ML estimates for real and hypothetical materials (not simulated directly).

At the ML-r2SCAN meta-GGA level, HgAsO2Cl (P-421m) shows an ion-clamped dielectric constant of 4.27.
At the ML-r2SCAN meta-GGA level, ZrNi6Zn6 (Immm) shows a predicted energy band gap of 0.00 eV.
At the ML-r2SCAN meta-GGA level, MgZr2CN2 (R-3m) shows a shear elastic modulus of 142 GPa.
According to ML-r2SCAN meta-GGA, YIn on Si(001), with segregated Mo has a specific interfacial energy of 0.22 J/m².
According to ML-r2SCAN+rVV10 with HSE06 band edges, single-layer MoSSe (Se side down) contacted by WSi2(110) (remark: this method failed a lab check) has a Schottky barrier Φ_n of 0.70 eV.
At the ML-r2SCAN+rVV10 level, ordered Sr2I0.5Br0.25Cl0.25N (R-3m) (at T = 300 K) shows an isotopically pure κ_ph of 2.81 W/(m·K).
According to ML-r2SCAN meta-GGA, a (101) slab of Sc2Hf2ZrC5 (I4/mmm) has a surface energy σ of 2.29 J/m².
According to ML-HSE06 hybrid DFT, LiSr2InSn2 (Pnma) has a predicted energy band gap of 0.00 eV.
At the ML-r2SCAN+rVV10 level, Cu3SbS4 (I-42m) shows a ΔH_f of -0.30 eV per atom.
According to ML-r2SCAN meta-GGA, YCu5 on SiGe(110) has a specific interfacial energy of 0.34 J/m².
According to ML-r2SCAN meta-GGA, a (11-20) slab of TiAl2 (P63/mmc) has a surface energy σ of 1.58 J/m².
According to ML-r2SCAN+rVV10 with HSE06 band edges, Pnnm PtGe2(110) on Pmc21 InGaN2(100) [wurtzite (11-20)] (remark: this method failed a lab check) has a Schottky barrier Φ_n of 0.03 eV.
According to ML-r2SCAN meta-GGA, YAl2O4I (P4/mmm) (at T = 300 K) has an isotopically pure κ_ph of 9.3 W/(m·K).
According to ML-RPBE, the (131) surface of PdVB4 (Cmmm) has a RPBE-calculated sulfur adsorption energy ΔE_S* of -1.50 eV.
At the ML-r2SCAN meta-GGA level, a (10-10) slab of HfZnGaS4 (P63/mmc) shows a surface energy σ of 0.39 J/m².
At the ML-r2SCAN meta-GGA level, a-(HfO2)0.675(B2O3)0.325 (remark: a learned potential made the glass) shows a total dielectric constant (electronic + ionic) of 11.2.